Estimates, from a fitted model

Columns: ML-estimated bandgap [eV]; ML-estimated bulk modulus [GPa]; ML-estimated melting point T_m [K]; ML-estimated Young's modulus [gigapascals]
Li$_{4}$Pd$_{3}$BaI$_{12}$: 1.3 16.2 670 18.4
AlV$_{4}$Se$_{8}$: 0.18 86 1442 95
Y3GaCuSe7: 1.8 61 1450 76
lithium ytterbium sulfide (LiYbS$_{2}$): 2.7 61 1667 84
Ni$_{0.3629}$Cu$_{0.0191}$Fe$_{2.608}$O$_{4}$: 1.9 192 1667 181
MgHg$_{2}$Br$_{6}$: 3.2 15.7 584 19.1
K$_{3}$I$_{7}$Se: 1.5 11.3 598 12.9
Sc$_{0.9}$Y$_{0.1}$PO$_{4}$: 6.9 154 1818 190